Estimates, from a fitted model

For each compound: ML-estimated static dielectric constant; ML-estimated Young's modulus [GPa]
HNbCaO4 = 14.8 100
Zn5P3IO12 = 7.7 79
RbNaMoH4O6 (P212121) = 6.0 29
Ge0.225Sn0.025Zr0.25Hf0.25Si0.25O2 = 12.8 250
Y2Zr2O5Se2 = 20.8 150
Sr3CoScO6 = 12.8 170
K6GeSe3O14 = 6.9 38
Fe0.1Mn0.9S = 13.8 68